Learned estimates of DFT results (not simulated directly)

KCuHF6 in P-1 / ML-r²SCAN / hole effective mass: 13.7 m_e
Tl(0001) bonded to LiF(110) / ML-r²SCAN+rVV10 (remark: this method failed a lab check) / reversible work per unit area to separate the interface into two free surfaces: 0.33 J/m^2
amorphous TeO2-WO3-HfO2 (molar ratio 57:24:19) / ML-r²SCAN (remark: a learned potential made the glass) / dielectric constant κ (static): 18.3
SbN9 in P-1 / ML-r²SCANh / static dielectric constant ε0: 10.7
Ga2SnPdY in I-4m2 / ML-r²SCAN / shear modulus of elasticity: 32.5 GPa
Bi3SbLa2 in C2/c, (11-2) surface / ML-r²SCAN+rVV10 / surface energy σ: 0.69 J/m^2
Pd3Ni5Co5Mn24 in R3m / ML-r²SCAN / bulk modulus B: 115 GPa
VInSe4 in C2/m / ML-HSE06 / predicted Eg: 0.00 eV
Tc2LaGe2 in I4/mmm, (105) surface / ML-r²SCAN / electron work function: 3.54 eV
junction between β-(Al0.625Ga0.375)2O3 and β-(Al0.25Ga0.75)2O3 grown on β-Ga2O3(001) / an ML model of a dielectric-dependent hybrid + spin-orbit coupling (remark: this method failed a lab check) / CBM of β-Al0.5Ga1.5O3 relative to β-Al1.25Ga0.75O3: -0.72 eV
RuB in Cmcm / ML-r²SCAN / direction-averaged coefficient of linear thermal expansion (CLTE) at 300 K: 5.6 ×10⁻⁶ K⁻¹
PtSi29N40 in P1 / ML-r²SCAN / electron effective mass m*: 8.7 m_e
Sr2GeS4 in Pnma, Ge on Sr's site / ML-DD-RSH-CAM (remark: further charges may be stable) / (1+/0) charge transition level above the VBM: 1.47 eV
amorphous Mg84B13Ta3 / ML-r²SCAN (remark: a learned potential made the glass) / formation energy: 0.12 eV/atom
Cmcm YSi(111) on P-4m2 HgCdTe2(100) [zincblende (110)] / ML-r²SCAN+rVV10 with HSE06 band edges (remark: this method failed a lab check) / n-type barrier height: -0.36 eV
amorphous Sn69Mg27Zn4 oxide / ML-r²SCAN with HSE06's shift (remark: a learned potential made the glass; this method failed a lab check) / predicted Tauc band gap: 2.57 eV
junction between InGaN (In fraction 0.1875) and AlN grown on AlN(0001) / ML-HSE06 + spin-orbit coupling (remark: this method failed a lab check) / CBM of AlN relative to In0.1875Ga0.8125N: 1.72 eV
Pb3PdZr5 in P63/mcm, (0001) surface / ML-r²SCAN+rVV10 / electron work function: 3.56 eV
GaCr3V3Ge in Ia-3 / ML-r²SCAN, quasi-harmonic to first order / r2SCAN-calculated average linear thermal expansivity at T = 300 K: 11.8 ×10⁻⁶ K⁻¹
InLu3S6 in R3m / ML-r²SCAN+rVV10 (remark: without LO-TO splitting) / highest optical phonon frequency at Γ: 347 cm^-1
Ti3Ge in Cmcm, (130) surface / ML-RPBE / CO adsorption energy (RPBE): -2.85 eV
Au5Co25La18Ca12 in P4/mmm / ML-r²SCAN / intraband plasma frequency: 1.67 eV
amorphous As26Sb47Fe16S11 / ML-r²SCAN+rVV10 (remark: a learned potential made the glass) / elastic modulus (E): 39.6 GPa
La2Si2O7 in P-1, O migration by the vacancy mechanism, charge: 1, path: the easiest / ML-HSE06 on a learned potential's paths / migration barrier Em: 0.57 eV